Properties predicted by machine learning for materials that may not exist (not calculations)

Al2BaO8PbY2 [C2/m, no. 12], (11-1) facet by ML-DFT-r2SCAN → surface energy 1.10 J/m²
VCr5Co2F20 [I4/m] by ML-r2SCAN+U → shear modulus 40.3 GPa
Bi3O9SbTi [P2_1, no. 4] by ML-DFT-r2SCAN → mean electron mass 1.27 electron masses
Sr3NiBiS [Cmcm] by ML-DFT-HSE06 → estimated band gap 0.00 eV
Ba2GaZn7 [P-4m2, no. 115], (001) facet by an ML model of the study of adsorption in HSE06+D4 (starting from r2SCAN's structures) → adsorption energy of CO by HSE06+D4 -0.93 eV
W3Hf on amorphous Al2O3 with 7 O/nm² between them by ML-DFT-r2SCAN (remark: a learned potential made the glass) → unrelaxed work of separation 2.31 J/m²
MgO-TiO2-Ta2O5 glass (molar ratio 51.7:36:12.4) by ML-DFT-r2SCAN (remark: a learned potential made the glass) → static dielectric constant 18.5
rocksaline MgMoN2, Li replacing Mg by ML-DFT-HSE06 (remark: further charges may be stable) → transition level above valence band (0/-1) 0.01 eV
tellurium(IV) oxide [P2/c, no. 13], interstitial Ni by an ML model of the study of a defect (r2SCAN, against HSE06's band edges) (remark: further charges may be stable) → defect's formation energy in mid-gap, under the growth that favours it 1.76 eV
Zn0.6875Cd0.3125Se/MgS on GaAs(110) by ML-HSE06 + spin-orbit coupling (remark: this method failed a lab check) → electron barrier from the first layer into the second 0.90 eV
F17NaNp3OY2 [P2_1, no. 4] by ML-DFT-r2SCAN → mean electron mass 37 electron masses
IrNPtZr2 [P-6m2, no. 187] by ML-DFT-r2SCAN → resistivity at 300 K 38.3 μΩ cm
Ti4AgPd11 [I4/mmm], (111) surface by ML-DFT-r2SCAN → adsorption energy of O by r2SCAN -1.31 eV
iridium diarsenide [Fdd2, no. 43] by ML-DFT-r2SCAN → hole mass 0.46 m_e
Li2HgBi4S13 [P63/mcm] by ML-DFT-HSE06 → electronic permittivity 7.71
N2Sc4SeZn [P-6m2, no. 187] by ML-DFT-r2SCAN → plasma frequency 3.03 eV
La5NTe4 [I4/m], (001) surface by ML-DFT-r2SCAN → work function 2.58 eV
amorphous N52Si48 oxynitride with 25% N by ML-DFT-r2SCAN (remark: a learned potential made the glass) → static dielectric constant 6.64
Ge7Sr3Zr2 [Cmmm, no. 65] by ML-DFT-r2SCAN → plasma frequency 3.14 eV
WO3-MgO-Nb2O5 glass (molar ratio 76.3:16.1:7.5) by ML-r2SCAN+rVV10 (remark: a learned potential made the glass) → Young's modulus 41.8 GPa
Te51Ga28Sb21 glass by ML-r2SCAN+rVV10 (remark: a learned potential made the glass) → density 5.57 g/cm³
rhodium(111)–Si-terminated ruthenium monosilicide (111) (caesium chloride structure) interface by ML-r2SCAN+rVV10 (remark: this method failed a lab check) → work of separation 4.14 J/m²
tantalum pentoxide gate dielectric on indium phosphide by ML-r2SCAN with hybrid band edges (remark: a learned potential made the glass; this method failed a lab check) → electron barrier 1.84 eV
H19C26Br2N5O3 [P21] by ML-DFT-HSE06 → estimated band gap 3.07 eV
SiO2-Y2O3-Sc2O3-Al2O3 glass (molar ratio 55.1:26.1:15.2:3.6) by ML-DFT-r2SCAN (remark: a learned potential made the glass) → formation energy -3.42 eV/atom
O12Pa3ScTl2 [C2/m, no. 12] by ML-DFT-r2SCAN → mean electron mass 1.03 electron masses
BiCuS3Sr [P2_1/m, no. 11] by ML-DFT-r2SCAN → mean electron mass 0.48 electron masses
ZnGa2S4 [I-4] by ML-r2SCAN+rVV10 → mean lattice thermal conductivity with one isotope of each element at 300 K by the Boltzmann equation in r2SCAN 15.5 W/(m K)
MgSb2 [I4122] by ML-r2SCAN and r2SCAN+rVV10 → static permittivity 16.4
O5RuSr3 [P312, no. 149] by ML-DFT-HSE06 → estimated band gap 1.62 eV
interface between TaMoN and zinc oxide (000-1) by ML-r2SCAN with HSE06 band edges (remark: this method failed a lab check) → electron barrier 0.15 eV
interface between Nb3Au and β-Ga2O3(001) by ML-r2SCAN with HSE06 band edges (remark: this method failed a lab check) → electron barrier 0.05 eV